Machine-learning estimates, not calculations

ML-estimated HSE06 run on SiC (F-43m), N substituting Si and migrating via a Si vacancy, q = -1, 3C finished: activation energy for migration = 6.18 eV